Estimated by a model fitted to DFT

ML-predicted r²SCAN+rVV10 predicts that ZnS (110) (F4̄3m) covered by CsF (100) (Fm3̄m) has a W_sep of 0.23 J/m2.